Predictions of a model fitted to DFT for materials that may not exist (not simulated directly).

1. Ni2In-type FeNiGe(11$\bar{2}$4) slab: ML-DFT (r2SCAN) surface energy 1.43 J/m2
2. In$_{0.5625}$Al$_{0.0625}$Ga$_{0.375}$As/AlAs$_{1-x}$Sb$_{x}$ (x = 0.9375) heterostructure, (001) orientation, at the in-plane lattice constant of InAs: ML-HSE06 with spin–orbit coupling (remark: this method failed a lab check) hole barrier from the first layer into the second -0.07 eV
3. SiAsTe$_{3}$(100) slab in P2$_{1}$/m: ML-r2SCAN+rVV10 surface energy 0.20 J/m2
4. CdIn$_{2}$S$_{4}$ in Pban: ML-r2SCAN and r2SCAN+rVV10 static dielectric constant 12.8
5. LaCu3Ga4O12 in Im-3, (100) surface, from the bulk band edges: ML-r2SCAN+U ionization potential 7.02 eV
6. Bi$_{3}$LiO$_{6}$ in P2/m: ML-DFT (r2SCAN) (remark: without LO-TO splitting) highest zone-center phonon 586 cm-1
7. Ca$_{4}$PS$_{2}$Cl in I4/mmm: ML-DFT (r2SCAN) shear modulus 38.4 GPa
8. Ti$_{2}$Nb$_{3}$C$_{6}$ in Cmmm: ML-DFT (r2SCAN) plasma frequency 4.33 eV